Machine-learning estimates (not calculations).

Pd(111) on CuAlO2(01−12) (delafossite structure) by ML-r²SCAN+rVV10 with HSE06 band edges → n-type Schottky barrier 2.07 eV
NaPd2Cl5 (C2/m, #12) by ML-r²SCAN and HSE06 → high-frequency relative permittivity 3.62
GaAs/SiGe (Ge content 71.875%) heterostructure, pseudomorphic on Ge(001) by ML-HSE06 with spin–orbit coupling (remark: this method failed a lab check) → band offset CBM(second layer) − CBM(first layer) -0.05 eV
Ti2Pd on ZnO(10-10) by ML-r²SCAN with HSE06 band edges (remark: this method failed a lab check) → n-type Schottky barrier -0.28 eV
interface between Cd (0001) and TiC (001) by ML-r²SCAN+rVV10 (remark: this method failed a lab check) → work of separation (WoS) 1.22 J/m2
orthorhombic Ag3Sn (100)/cubic BaSnO3 (100) by ML-r²SCAN+rVV10 with HSE06 band edges (remark: this method failed a lab check) → n-type Schottky barrier -0.18 eV
cubic ThRh3 (110)/tetragonal ZnAl2Te4 (100) by ML-r²SCAN+rVV10 with HSE06 band edges (remark: this method failed a lab check) → n-type Schottky barrier 1.47 eV
amorphous Co18Te82 by ML-r²SCAN with HSE06's shift (remark: a learned potential made the glass; this method failed a lab check) → estimated Tauc optical gap 0.81 eV
SrCuSF (P4/nmm, #129), Ca_Cu defect by ML-r²SCAN with HSE06 band edges (remark: further charges may be stable) → (0/+) defect level above the top of the valence band 2.57 eV
cubic ZnAl2S4 (110) on top of monoclinic HfS3 (001) by ML-r²SCAN+rVV10 (remark: this method failed a lab check) → work of interfacial separation 0.17 J/m2
PrAsSb (Pnma, #62) by ML-r²SCAN → E_form -1.11 eV/atom
interface between Mg (0001) and Na2O (111) by ML-r²SCAN+rVV10 with HSE06 band edges → n-type Schottky barrier 2.48 eV
La8GaFe3Ag4O20 (P1, #1) by ML-r²SCAN → ε(0) 21.6
FrRbPdF4 (Pmmm, #47) by ML-r²SCAN → E_form -2.34 eV/atom
RaHf2Mg7Al7Rh (P-62m, #189) by ML-r²SCAN → E_form -0.22 eV/atom
NaLa2PO6 (I4/mmm) by ML-r²SCAN → r2SCAN electronic dielectric constant 3.79
K2MgZn2Se4 (C2/m, #12) by ML-HSE06 → estimated E_g 2.74 eV
amorphous Mg60Si25Al11Ti4 oxide by ML-r²SCAN (remark: a learned potential made the glass) → energy of formation -2.95 eV/atom
Ca8Au2In (C2/m, #12), (20-1) surface by ML-r²SCAN → vacuum work function 2.84 eV
HgSO4 (P21/m, #11) by ML-r²SCAN+rVV10 (remark: without LO-TO splitting) → top zone-centre optical mode 1199 cm⁻¹
interface between V (110) and NaF (110) by ML-r²SCAN+rVV10 with HSE06 band edges → n-type Schottky barrier 1.80 eV
Sc4Te2Se (P6/m, #175) by ML-r²SCAN → E_form -1.25 eV/atom
Sc9Co4Ge (I4/mcm, #140) by ML-r²SCAN, quasi-harmonic to first order → direction-averaged linear expansion coefficient α_L(300 K) computed with the r2SCAN functional 12.4 ×10⁻⁶ K⁻¹
amorphous SiMgOxNy (Si:Mg = 86:14, O:N = 64:36) by ML-r²SCAN (remark: a learned potential made the glass) → energy of formation -2.15 eV/atom
cubic CaS (100)/orthorhombic Sr2In2O5 (100) by ML-r²SCAN+rVV10 with HSE06 band edges → band offset VBM(film) − VBM(substrate) -0.64 eV
amorphous P0.7Ti0.3O1.41N0.16/GaN gate stack by ML-r²SCAN with hybrid band edges (remark: a learned potential made the glass; this method failed a lab check) → ΔE_c (insulator minus the semiconductor) 2.14 eV
K3AlO3 (P63/m) by ML-HSE06 → estimated E_g 3.97 eV
Cu2ZnSnS4 (I-42m), Ti on Zn's site by ML-DD-RSH-CAM (remark: further charges may be stable) → (0/+) defect level above the top of the valence band 1.31 eV
HfO2 (100) [Pca21]/orthorhombic SrSi6N8 (100) by ML-r²SCAN+rVV10 with HSE06 band edges → band offset VBM(film) − VBM(substrate) -1.78 eV
amorphous Ta56La39Zr5 oxide by ML-r²SCAN (remark: a learned potential made the glass) → static dielectric constant 20.7
Sn2Ru3Pb4Se18 (C2/m, #12) by ML-r²SCAN+rVV10 → E_form -0.35 eV/atom
Mn3Bi2S2 (I213), (301) surface by ML-r²SCAN → γ_surf 0.44 J/m2